1. Pt$_{25}$Pd$_{20}$Zn$_8$Mn$_{12}$ (space group P3): ML-r²SCAN longitudinal wave velocity 4.38 km s⁻¹
2. SnN2S2 (space group C2/m): ML-r²SCAN+rVV10 longitudinal wave velocity 3.37 km s⁻¹
3. IrPd$_2$S$_6$ (space group C2/m): ML-r²SCAN+rVV10 longitudinal wave velocity 3.84 km s⁻¹
4. Zn$_5$IrTi$_6$ (space group Cmmm): ML-r²SCAN longitudinal wave velocity 5.26 km s⁻¹
5. Mg3GeO (space group Pnma): ML-r²SCAN+rVV10 longitudinal wave velocity 6.86 km s⁻¹
6. MnCa$_2$AsO$_6$ (space group P2$_1$/m): ML-r²SCAN+U longitudinal wave velocity 7.77 km s⁻¹
7. Y$_2$Te$_3$ (space group Immm): ML-r²SCAN+rVV10 longitudinal wave velocity 3.56 km s⁻¹
8. AuSiTe (space group Pnma): ML-r²SCAN+rVV10 longitudinal wave velocity 2.71 km s⁻¹
9. Ag$_3$Mo$_2$ (space group I4/mmm): ML-r²SCAN longitudinal wave velocity 4.49 km s⁻¹
10. Ba$_3$P$_2$ (space group P$\bar{3}$1c): ML-r²SCAN+rVV10 longitudinal wave velocity 3.38 km s⁻¹
11. Mn$_3$VTa$_2$ (space group P4/mmm): ML-r²SCAN longitudinal wave velocity 5.78 km s⁻¹
12. Zn$_2$NiCa$_2$ (space group Ibam): ML-r²SCAN longitudinal wave velocity 4.11 km s⁻¹